Neural-network predictions for real and hypothetical materials (not first-principles results):

Within ML-DFT-r2SCAN, La4Ti2Si3P4N16 (space group Pmn21) is found to have a V/N of 12.5 A^3/atom.